Calculated results with some random noise added

crystal & space group & case & theory & remark & result \\
\hline
zircon-type hafnium silicate & - & K diffusing interstitially, q = +1 & approximate DFT-r2SCAN & - & migration barrier (along [0 0 1]) 0.12 eV \\
bixbyite scandia & - & Pt diffusing interstitially, q = 0 & approximate DFT-HSE06 & - & migration barrier (in all three dimensions) 0.73 eV \\
zinc-blende ZnSe & - & C diffusing interstitially, q = +2 & approximate DFT-HSE06 & - & migration barrier (in all three dimensions) 0.58 eV \\
zinc-blende cadmium telluride & - & P diffusing interstitially, q = -1 & approximate DFT-r2SCAN & In r2SCAN, at the highest saddle, a mostly filled level lies 0.28 eV above the host's conduction edge, so with that method's gap the defect may not hold this charge there & migration barrier (in all three dimensions) 0.66 eV \\
wurtzite aluminum nitride & - & Ni diffusing interstitially, q = 0 & approximate DFT-HSE06 & - & migration barrier (within the (0 0 1) plane) 1.25 eV \\
InP & F-43m & Pd migration by the interstitial mechanism, zinc-blende, charge 0 & approximate DFT-HSE06 & - & migration barrier (in all three dimensions) 0.5 eV \\
anatase titanium dioxide & - & Cl diffusing interstitially, q = -1 & approximate DFT-r2SCAN & - & migration barrier (within the (0 0 1) plane) 0.36 eV \\
bixbyite indium(III) oxide & - & V$_\text{In}$-mediated Hf$_\text{In}$ diffusion, q = -2 & approximate DFT-r2SCAN & - & migration barrier (in all three dimensions) 3.02 eV \\